Machine-learning estimates

Re solute in Mo at 500 K by ML-DFT (r2SCAN) → free energy of segregation to grain boundaries -0.33 eV
Ti₂NbC₃(011̄2) slab (space group P3̄m1, trigonal) by ML-DFT (r2SCAN) → work function 3.96 eV
Ag₂Ga₂AlO₅(OH) (space group P2₁/m, monoclinic) by ML-hybrid DFT (HSE06) → predicted band gap 2.77 eV
SrAl4O8 (space group R-3m), Sr migration by the vacancy mechanism, charge: 2, path: the easiest by ML-r2SCAN+U on a learned potential's paths → migration barrier 1.66 eV
LiBPt₂O₄(001) slab (space group I4/mmm, tetragonal) by ML-DFT (r2SCAN) → ionization potential 4.69 eV
tetragonal NbAs(001)/chalcopyrite AgAlTe₂(110) stack by ML-r2SCAN+rVV10 (remark: this method failed a lab check) → work of separation 2.28 J/m²
junction between Al₀.₇₅Ga₀.₂₅As₀.₃₇₅Sb₀.₆₂₅ and AlAsSb (Sb content 81.25%) grown on In₀.₈₇₅Al₀.₁₂₅As(001) by ML-HSE06+SOC (remark: this method failed a lab check) → electron barrier from the first layer into the second 0.04 eV
two-layer FePSe₃ slab by ML-r2SCAN+rVV10 (remark: this method failed a lab check) → work of separation 0.276 J/m²
Cu8NiSb4Rh3 (space group P-3m1) by ML-hybrid DFT (HSE06) → predicted band gap 0.00 eV
AuSn₂Al₂ (space group I4/mmm, tetragonal) by ML-DFT (r2SCAN) → predicted band gap 0.00 eV
(SiO₂)₀.₈₂₂(Al₂O₃)₀.₀₈₁(SrO)₀.₀₉₇ glass by ML-r2SCAN+rVV10 (remark: a learned potential made the glass) → Young's modulus 68 GPa
Pt(001) on Ta₂Si(101) (CuAl2 type) by ML-r2SCAN+rVV10 (remark: this method failed a lab check) → work of separation 5.52 J/m²
Ti₂NbIr(001) slab (space group Cmcm, orthorhombic) by an ML model of the study of adsorption in HSE06 (starting from r2SCAN's structures) → adsorption energy of O by HSE06 -3.08 eV
PuO₂(NO₃) (space group Imm2, orthorhombic) by ML-r2SCAN+rVV10 → electron effective mass 9.0 m_e
Ni3Si on GaSb(001) by ML-DFT (r2SCAN) → interface energy 1.13 J/m²
Se solute in Al at 750 K by ML-DFT (r2SCAN) → free energy of segregation to grain boundaries -0.88 eV
SiMnO(BO₃) (space group Pnma, orthorhombic) by ML-hybrid DFT (HSE06) → electronic permittivity 2.96
RbAgBi₄P₂S₂₀ (space group P1, triclinic) by ML-HSEsol → static dielectric constant 20.0
Pb(111) on TiO2(110) (brookite structure) by ML-r2SCAN+rVV10 (remark: this method failed a lab check) → work of separation 0.51 J/m²
Ti₂₂In₇Si₁₇Se₅₄ glass (at.%) by ML-r2SCAN+rVV10 (remark: a learned potential made the glass) → density 4.14 g/cm³
Ca₂Ge (space group Pnma, orthorhombic), Yb on the Ge site by ML-r2SCAN with HSE06 band edges (remark: further charges may be stable) → transition level above valence band (0/-1) 0.50 eV
V10Fe (space group C2/m) by ML-DFT (r2SCAN) → plasma frequency 4.82 eV
Ti₄Co₃(0001) slab (space group R3̄, rhombohedral) by ML-BEEF-vdW, on RPBE's structures → adsorption energy of H by BEEF-vdW -0.78 eV
junction between La₀.₅Y₀.₅Al₀.₅Sc₀.₅O₃ and BaHf₀.₅Ti₀.₅O₃ grown on Ba₀.₅Sr₀.₅TiO₃(001) by an ML model of a dielectric-dependent hybrid+SOC (remark: this method failed a lab check) → electron barrier from the first layer into the second -2.34 eV